Estimated by a model fitted to DFT

- wurtzite GaN (P63mc), Al on Ga's site next to interstitial Fe: ML-estimated HSE06 (remark: shallow levels aren't counted) ε(+1/0) measured down from the conduction band edge 0.55 eV
- β-Ga2O3, Ge on Ga's site next to La on Ga's site: ML-estimated HSE06 (remark: shallow levels aren't counted) transition level above valence band (+2/+1) 0.32 eV
- 4H-SiC (P63mc), C_Si-Na_i pair: estimated HSE06 binding energy (attraction positive) for C_Si(0) + Na_i(+1) + 2 e⁻ → C_Si–Na_i(-1) 0.67 eV
- hexagonal La2O3, nearest-neighbor pair of a Sr_La substitution and bromine substituting for oxygen: ML-estimated HSE06 association energy for Br_O(+3) + Sr_La(0) → Br_O–Sr_La(+3) 0.58 eV
- zinc-blende GaP, vacancy-mediated N_P (V_P partner) in the +1 charge state: surrogate HSE06 energy barrier for diffusion (excluding formation) 2.83 eV
- cubic diamond (C), complex of Al substituting for C and Ni at an interstitial site at nearest-neighbour separation: surrogate HSE06 (remark: shallow levels aren't counted) +1/0 level, VBM-referenced 0.92 eV
- cubic CaF2, complex of interstitial F and an extra, interstitial N atom: ML-estimated HSE06 pair binding energy (F_i(-1) + N_i(-1) → F_i–N_i(-2)) -0.33 eV
- 2H-WS2 (P63/mmc), nearest-neighbour pair of substitutional B on the W site and O substituting for S: estimated HSE06 (remark: shallow levels aren't counted) 0/-1 thermodynamic level (from VBM) 0.19 eV
- CuAu-I ordered InGaAs2 (P-4m2), complex of W on the In site and Zn at a Ga site, an ordered alloy: ML-predicted HSE06 (remark: shallow levels aren't counted) ε(+1/0) measured down from the conduction band edge 0.14 eV
- Ir (Fm-3m), vacancy-mediated Nb diffusion, fcc, on Ir's site, paired with a vacancy of Ir: ML-predicted r2SCAN activation energy for migration 2.44 eV
- AlN (P63mc), mobile interstitial Se [-2], wurtzite: surrogate r2SCAN long-range migration barrier 1.34 eV
- quartz (SiO2) (P3221), Y on Si's site next to interstitial F: ML-HSE06 energy gain upon Y_Si(0) + F_i(+1) → Y_Si–F_i(+1) 1.87 eV